Q: What does ML-r2SCAN+rVV10 give for Ir(111) on Ti-ended Ti5Si3(0001) (Mn5Si3 structure) (remark: this method failed a lab check)?
A: The work of separation is 5.09 J/m².

Task: estimate the ML-r2SCANh result for Sc3NbTlInO9 in #206.
Answer: static dielectric constant 33.2

Q: What does ML-r²SCAN give for the SiO2–Co3Zr interface (remark: a learned potential made the glass; this method failed a lab check)?
A: The effective work function is 3.85 eV.

Task: estimate the ML-r2SCAN+rVV10 result for glassy potassium tantalum oxide (K0.53Ta0.47O1.44) (remark: a learned potential made the glass).
Answer: formation energy -2.74 eV/atom

Task: estimate the ML model of a dielectric-dependent hybrid + SOC result for the NaTa0.75Nb0.25O3/Sr0.5Pb0.5Hf0.75Ge0.25O3 heterojunction, (001) orientation, at the in-plane lattice constant of NaTa0.75Nb0.25O3 (remark: this method failed a lab check).
Answer: hole barrier from the first layer into the second -1.18 eV

Task: estimate the ML-RPBE result for the (001) face of Sm8SnPd7Rh8 in #99.
Answer: adsorption energy of H by RPBE -0.40 eV

Task: estimate the ML-r2SCAN+rVV10 result for GaBH4 in F-43m.
Answer: predicted band gap 3.81 eV

Task: estimate the ML-r²SCAN result for melt-quenched amorphous Fe-Zr-Co-Si (13 at.% Zr, 6 at.% Co and 6 at.% Si, balance Fe) (remark: a learned potential made the glass; the modulus is about 15% above a fully relaxed glass's).
Answer: Young's modulus 133 GPa

Task: estimate the ML model of a learned potential result for glassy Se-As-Ga (35 at.% As and 12 at.% Ga, balance Se).
Answer: density 4.43 g/cm³

Task: estimate the ML-r2SCAN+D4 result for the (013) face of LaPoI in #59.
Answer: surface energy 0.26 J/m2

Q: What does ML-HSE give for an O vacancy in Ba4FeTaO8 in #65 (remark: further charges may be stable)?
A: The transition level above valence band (+1/0) is 3.00 eV.

Task: estimate the ML-TASK result for TcSbO6 in #11.
Answer: predicted band gap 2.06 eV

Task: estimate the ML-r2SCAN+D4 result for BiSc3O6 in C2/c.
Answer: shear modulus 63 GPa

Q: What does ML-r2SCAN+rVV10 give for C13H10BrTaN2PdO in #2?
A: The hole mass is 8.8 m_e.

Q: What does ML-r2SCAN and r2SCAN+rVV10 give for Ga2S3 in #109?
A: The static dielectric constant is 7.3.

Q: What does ML-GGA-PBEsol give for Zr2Mn5VSi6 in P-3?
A: The bulk modulus is 189 GPa.

Q: What does ML-r²SCAN give for In6GaSi2Ru9 in P-3m1?
A: The shear modulus is 87 GPa.

Q: What does ML-r2SCAN+rVV10 give for Tl2BrF3 in C2/m?
A: The hole mass is 2.03 m_e.

Task: estimate the ML-r2SCAN+rVV10 result for a Gd3BiO3(100)/HfIr3(110) stack (remark: this method failed a lab check).
Answer: work of separation 2.90 J/m²

Task: estimate the ML-r2SCAN+D4 result for ScCl in #166.
Answer: bulk modulus 26.0 GPa

Task: estimate the ML-HSE result for La3LuBeS7 in P63.
Answer: electronic permittivity 6.00

Q: What does ML-r²SCAN give for FeNi4Zn5 in #123?
A: The plasma frequency is 4.86 eV.

Task: estimate the ML-r2SCAN+rVV10 with HSE06 band edges result for Fm-3m Ac(110) on Fm-3m Li2Te(111) (remark: this method failed a lab check).
Answer: electron barrier 0.49 eV

Q: What does ML-r²SCAN give for paired As-on-Co and Co-on-As antisites in Co2As in #129 (charge: 0)?
A: The energy to exchange two nearby atoms is 2.87 eV.

Task: estimate the ML-HSE result for the (11-21) face of Sr3Si6O12N2 in #147 (from the bulk band edges).
Answer: ionization energy 7.75 eV

Task: estimate the ML-r2SCAN with HSE06's shift result for amorphous Si78Ge12B10 oxynitride with 40% N (remark: a learned potential made the glass; this method failed a lab check).
Answer: predicted Tauc gap 4.72 eV

Task: estimate the ML-r2SCAN+rVV10 result for SrLaGe12Bi12Pd8 in #3.
Answer: formation energy -0.25 eV/atom

Task: estimate the ML-r2SCAN+rVV10 result for Pm-3m MgPd(110) on Ia-3 Y2O3(110) (remark: this method failed a lab check).
Answer: work of separation 1.22 J/m²

Task: estimate the ML-r²SCAN result for paired Ta-on-Co and Co-on-Ta antisites in MgTaCo2 in #123 (charge: 0).
Answer: energy to exchange two nearby atoms 1.98 eV

Q: What does ML-r2SCAN+rVV10 give for Mn2Si6Ni14Ir9Se7 in P1?
A: The predicted band gap is 0.00 eV.

Task: estimate the ML-r²SCAN result for the (100) surface of Ca4Ni7As6 in Im-3m.
Answer: surface energy 1.05 J/m2

Task: estimate the ML-r2SCAN+rVV10 result for glassy tellurium boron titanium oxide (Te0.63B0.31Ti0.06O1.845) (remark: a learned potential made the glass).
Answer: Young's modulus 47.7 GPa